Estimates, from a fitted model

Columns: ML-estimated bulk modulus K [GPa]; ML-estimated linear expansion coefficient [10⁻⁶/K]
Fe2.41Al0.28Mn0.07O4: 200 9.0
Sr₇V₄TeO₁₉: 70 12.6
K₂AsOs: 27.6 27.5
Cs₃FeO₃: 33.5 23.2
Mn₄Ta₂O₇.₆₅S₁.₃₅: 131 8.8
Sc₀.₁₇Zr₀.₃F₃.₈₃: 11.8 25.1
KGaSiO₄: 55 12.2
CeTm3H9O11: 82 12.9
Yb₀.₉₅Ca₀.₀₅P: 96 11.6
CaTiSiS5: 49.7 14.3
TaZr₂ (Fd-3m, No. 227): 112 6.9
K₂IO₄: 26.2 42.2
Ni₃Au: 180 13.4
Co₃Cu₂F₁₁: 83 11.6
BaCoSb₃: 58 14.2
IrPbO3: 182 8.9
PdSi(OH)₆: 40.9 17.5
AlNb2Sb: 142 8.9
Sr₀.₉₆Ba₀.₀₄H₂: 39.2 16.9
Ba₀.₂Cs₁.₈ZrCu₃F₁₂: 27.7 17.7
La₂TlSi₂: 66 12.1
Sr5Bi3: 33.5 18.0
SrZn₂In₄Te₉: 28.3 10.8
Ba₇I₂F₁₂: 47.5 24.9
Si₂AlTe: 41.4 7.8
Mn₃Mo₃N: 226 10.8
MnZn₀.₇₅Sn₂.₂₅: 66 18.0
Ni3W7: 313 7.0
Ti₆OsSiC₄: 201 8.8
Gd₂W₂O₇: 164 7.3
Ga0.83Sb1.17Te0.003: 52 9.3
Bi₃.₇₉Se₀.₁S₂.₉: 43.7 15.2